Estimates, from a fitted model

Columns: ML-estimated bulk modulus B [GPa]; ML-estimated Debye temperature [K]; ML-estimated thermal conductivity k [W/(m K)]; ML-estimated enthalpy of formation [eV/at.]
K9Ga3Ag6P2O17 is 50, 260, 1.0, -1.75
BaCo4O7 (space group C2/c) is 132, 410, 3.6, -1.60
YSi4Ge12 is 77, 350, 9, -0.08
Mn0.2Ru0.8 (space group P6_3/mmc) is 263, 470, 37, -0.02
SnCl4 is 8.1, 130, 1.3, -1.07
MnHg2 (space group P42/mnm) is 57, 160, 12, -0.01
AgPb2(VO4)3 is 92, 310, 1.9, -1.72
Ni21B6Ru2 is 238, 440, 16, -0.21
YIrGa is 126, 230, 13, -0.83
TePbO4 is 78, 270, 2.0, -1.23
Ca2CoH6 is 56, 550, 5.5, -0.54
K2.97Na0.03YF6 (space group P21/c) is 33.2, 310, 2.0, -3.59
Na3Sb2 is 20.1, 190, 1.0, -0.45
Mo4S9 is 50, 300, 67, -0.95
Cd2Ba3N0.7Al0.3 is 23.5, 140, 0.66, -0.45
FeH2SeO5 is 45.0, 360, 2.9, -1.13
CrCuH2O5 is 40.5, 360, 2.2, -1.25
SnVPt2 is 181, 190, 7.5, -0.47
Fe7SrTe12 is 49.7, 240, 1.3, -0.31
Sn2O (space group Pn-3m) is 44.3, 190, 15, -0.79
Mo5Tb3 is 127, 250, 18, 0.02
AgO4Au is 63, 250, 8, 0.01
ErCoGe3 is 105, 310, 14, -0.54
FeClS is 29.7, 260, 4.9, -0.81
Ga2N3 is 173, 580, 26, -0.34
Li0.98Cu0.02Br is 26.2, 260, 1.4, -1.79
TeIrOF6 is 29.1, 220, 1.3, -1.75
CdFH is 39.9, 240, 7.2, -1.15
Os0.85Ru0.15B2 is 339, 560, 33, -0.26
NdNbV2O9 (space group Pbcm) is 81, 380, 2.4, -2.86
Ta0.5Rh0.5 is 244, 310, 41, -0.49
Zn0.85Co0.15Se is 62, 260, 3.6, -0.77